Machine-learning estimates, not calculations

formula & symmetry & case & method & remark & result \\
\hline
monoclinic HfO2 & P21/c & Ti on Hf's site next to interstitial Fe & ML-predicted hybrid DFT (HSE06) & shallow levels aren't counted & E(+1/+2) - E$_{VBM}$ 2.51 eV \\
beta-Ga$_{2}$O$_{3}$ & - & As-H pair (As$_{O}$–H$_{i}$) & ML-hybrid DFT (HSE06) & shallow levels aren't counted & E(0/+2) - E$_{VBM}$ 2.02 eV \\
C & Fd$\bar{3}$m & vacancy-F pair (V$_{C}$–F$_{i}$) & estimated hybrid DFT (HSE06) & shallow levels aren't counted & E(−2/−1) - E$_{VBM}$ 3.6 eV \\
corundum (Al$_{2}$O$_{3}$) & - & Ti-Ni pair (Ti$_{Al}$–Ni$_{i}$) & ML-estimated hybrid DFT (HSE06) & shallow levels aren't counted & E(0/+1) - E$_{VBM}$ 4.32 eV \\
zinc-blende AlAs & - & Cu-Sb pair (CuAl–SbAl) & ML-hybrid DFT (HSE06) & shallow levels aren't counted & E(0/+1) - E$_{VBM}$ 0.39 eV \\
low quartz (SiO$_{2}$) & - & Y-O pair (Y$_{Si}$–O$_{i}$) & surrogate hybrid DFT (HSE06) & shallow levels aren't counted & E(−3/−1) - E$_{VBM}$ 5.17 eV \\
2H-WS$_{2}$ & P6$_{3}$/mmc & Ga-Ga pair (GaW–GaW) & surrogate hybrid DFT (HSE06) & shallow levels aren't counted & E(−2/−1) - E$_{VBM}$ 0.57 eV \\
monoclinic ZrO$_{2}$ & P2$_{1}$/c & Y-Cu pair (Y$_{Zr}$–Cu$_{i}$) & ML-predicted hybrid DFT (HSE06) & shallow levels aren't counted & E(−2/0) - E$_{VBM}$ 4.76 eV \\